Rough figures, taken from calculations and perturbed at random

Formula; Symmetry; System; Method; Remark; Result
HfZrO4; Pc, #7; (Y_Zr–N_O) defect complex, an ordered alloy; approximate HSE06; -; binding energy (positive if they attract) (N_O(-1) + Y_Zr(-1) → N_O–Y_Zr(-2)) -0.62 eV
baddeleyite (ZrO2); -; (Ti_Zr–Ca_Zr) defect complex; approximate HSE06; "the host may rearrange around Ca_Zr–Ti_Zr(+1); a lower state of Ca_Zr–Ti_Zr(+1) may be missing; the host may rearrange around Ca_Zr(0); the host may rearrange around Ti_Zr(+2)"; binding energy (positive if they attract) (Fermi level at the host's own trapped hole's level) 0.87 eV
alpha-Al2O3; R-3c; Mg on Al's site next to N on O's site; approximate HSE06; "Mg_Al–N_O(+4) can rearrange into a lower defect; Mg_Al–N_O(+4) may not be converged"; binding energy (positive if they attract) (Mg_Al(+1) + N_O(+3) → Mg_Al–N_O(+4)) 1.85 eV
rutile GeO2; -; (Sb_Ge–F_O) defect complex; approximate HSE06; -; binding energy (positive if they attract) (F_O(+1) + Sb_Ge(+1) → F_O–Sb_Ge(+2)) -0.68 eV
cubic diamond (C); -; (O_C–O_C) defect complex; approximate HSE06; -; binding energy (positive if they attract) (between neutral defects) 4.87 eV
tetragonal SnO; -; interstitial Al diffusion, q=+1; approximate r2SCAN; r2SCAN's barrier changed by +0.39 eV from the smaller supercell to the larger, so it may not be converged in the cell's size; migration barrier (within the (0 0 1) plane) 1.67 eV
4H-SiC; -; (Si_C–Cl_C) defect complex; approximate HSE06; -; transition level below conduction band (+3/+2) 1.38 eV
α-quartz SiO2; P3221; B on Si's site next to P on Si's site; approximate HSE06; -; binding energy (positive if they attract) (Fermi level at the valence band's top) -0.37 eV
zinc-blende InP; -; (V_P–Mg_In) defect complex; approximate HSE06; -; binding energy (positive if they attract) (Mg_In(-1) + v_P(+3) → Mg_In–v_P(+2)) 0.85 eV
InGaZnO4; P2/m, #10; (V_O–Mg_Zn) defect complex, an ordered alloy; approximate HSE06; -; transition level above valence band (+2/0) 2.67 eV
rock-salt MgO; -; (V_O–N_O) defect complex; approximate HSE06; -; transition level above valence band (+2/+1) 1.46 eV
bixbyite In2O3; -; (V_O–Zr_In) defect complex; approximate HSE06; -; binding energy (positive if they attract) (Zr_In(+1) + v_O(+2) → Zr_In–v_O(+3)) -1.23 eV
monoclinic HfO2; P2_1/c, #14; (W_Hf–Sn_Hf) defect complex; approximate HSE06; -; transition level above valence band (+2/+1) 2.86 eV
beta-Ga2O3; -; (Si_Ga–Si_Ga) defect complex; approximate HSE06; -; binding energy (positive if they attract) (between neutral defects) -0.6 eV
diamond-cubic Ge; Fd-3m, #227; (Si_Ge–S_Ge) defect complex; approximate HSE06; at or just beyond a band edge in HSE06; transition level above valence band (0/-1) 1 eV
hexagonal GaN; -; (Zn_Ga–Be_Ga) defect complex; approximate HSE06; -; transition level above valence band (-1/-2) 1.19 eV